P63/mmc Ru(0001) on Pm-3m LaAlO3(100), fit 2 by ML-r2SCAN+rVV10 with HSE06 band edges (remark: this method failed a lab check) => n-type Schottky barrier 1.52 eV
melt-quenched amorphous Al0.84La0.09Y0.07O0.913N0.391 by ML-r2SCAN+rVV10 (remark: a learned potential made the glass) => density 3.69 g/cm³
TiSrO3 (space group P4mm), Sr/Ti site exchange, charge: 0 by ML-DFT-r2SCAN => antisite pair formation energy (nearby sites) 5.79 eV
amorphous Si63Al29Y8 oxynitride with 33% N by ML-DFT-r2SCAN (remark: a learned potential made the glass) => predicted bandgap with tail states 3.57 eV
melt-quenched amorphous (TiO2)0.541(TeO2)0.378(Al2O3)0.081 by ML-DFT-r2SCAN (remark: a learned potential made the glass) => ε(0) 21.1
Fe3Ni6CuB2 (space group R-3m) by ML-DFT-r2SCAN => elastic shear modulus 76 GPa
dibasic lead sulfate (Pb3O6S) (space group P21/m) by ML-r2SCAN+rVV10 => average electron effective mass 1.00 m₀
In3Pd2Gd3(11-21) surface (space group P-62m) by ML-DFT-PBEsol => workfunction 3.71 eV
Sc3Ni8IrSe9S3 (space group Fm-3m) by ML-DFT-r2SCAN => predicted band-gap energy 0.00 eV
amorphous SiO2/HfO2 with an oxide layer of 50% Nd and 50% Sc, at 3.6×10¹⁴ cations/cm² by ML-DFT-r2SCAN (remark: a learned potential made the glass; this method failed a lab check; the HfO2 is largely crystalline) => change in threshold voltage -0.381 V
SbAgBiCl6 (space group P-31c) by ML-r2SCAN+rVV10 => effective mass (holes) 1.82 m₀
amorphous Si61Zr20B19 oxynitride with 68% N by ML-r2SCAN with HSE06's shift (remark: a learned potential made the glass; this method failed a lab check) => predicted Eg (Tauc) 3.56 eV
Si0.0625Ge0.875Sn0.0625/Si0.90625Sn0.09375 on GaAs(001) by ML-HSE06 + spin-orbit coupling (remark: this method failed a lab check) => conduction band offset of Si0.90625Sn0.09375 with respect to Si0.0625Ge0.875Sn0.0625 -0.47 eV
TiAl (101)/molybdenum disilicide-structured MoSi2 (001) by ML-r2SCAN+rVV10 (remark: this method failed a lab check) => work of interfacial separation per unit area 3.67 J m⁻²
Ni (space group Fm-3m), Se in dilute solid solution by ML-DFT-r2SCAN => solution energy E_sol (elemental solute reference) 0.60 eV
Mo2N (space group P63/mmc) by an ML model of the bands' velocities (r2SCAN, with PBEsol's spin-orbit correction) => r2SCAN plasma frequency 4.94 eV
ML antimonene supported on Ga (010) by ML-r2SCAN+rVV10 => unrelaxed work of adhesion 0.97 J m⁻²
melt-quenched amorphous (La2O3)0.48(SiO2)0.425(Al2O3)0.094 by ML-DFT-r2SCAN (remark: a learned potential made the glass) => ΔE_form -3.47 eV/atom
Al0.6875Ga0.3125Sb–Al0.3125Ga0.6875Sb heterointerface, coherently strained to (001)-oriented InP by ML-HSE06 + spin-orbit coupling (remark: this method failed a lab check) => conduction band offset of Al0.3125Ga0.6875Sb with respect to Al0.6875Ga0.3125Sb 0.04 eV
Mn3Lu4GdH3O9(1 0 1) surface (space group Pm) by ML-r2SCAN+rVV10 => ionisation energy 4.00 eV
GaHg2AgS4(1 0 0) surface (space group I-42m), from the bulk band edges by ML-DFT-HSE06 => ionisation energy 6.49 eV
melt-quenched amorphous Al0.81Zr0.19O0.303N0.862 by ML-DFT-r2SCAN (remark: a learned potential made the glass) => ε(0) 13.5
P42/mnm TiO2(100) on Immm Rb2PtS2(001) by ML-r2SCAN+rVV10 with HSE06 band edges => valence band offset of TiO2 with respect to Rb2PtS2 -2.52 eV
amorphous Si64Al23Hf13 oxide by ML-r2SCAN+rVV10 (remark: a learned potential made the glass) => per-atom formation energy -3.08 eV/atom